Estimates for ideal, clean interfaces

crystal & functional & remark & work of separation [J/m²] \\
\hline
CuZn (110) bonded to WSi2 (101) & estimated r2SCAN+rVV10 & this method has passed no lab check, and failed one on pairs that react & 2.9 \\
P4/nmm TaMoN(001) on P4/mcc TaTe4(100) & estimated r2SCAN+rVV10 & - & 1 \\